Estimates, from a fitted model

For each compound: ML-estimated band gap [eV]; ML-estimated thermal conductivity [W/(cm K)]
InCN2 2.93 0.077
Ta0.73Hf0.5N0.5O1.27 1.11 0.074
Si0.18Sn0.82 0.34 0.179
ErV1.99As0.01BiO8 2.63 0.0222
BrLaMgNb2O7 3.53 0.0156
Ni2MnGeTe4 0.58 0.0191
Sc0.95Sm0.05AgSe2 1.35 0.0089
Cu2SiO4 2.60 0.054